Surrogate-model predictions for materials that may not exist

Q: What does ML-r²SCAN+rVV10 give for NbRuS4 (space group #7)?
A: The heat of formation is -0.89 eV per atom.

Q: What does ML-DFT-r2SCAN give for amorphous Si40H52N8 at 2.156 g/cm³ (remark: a learned potential made the glass)?
A: The total dielectric constant (electronic + ionic) is 9.5.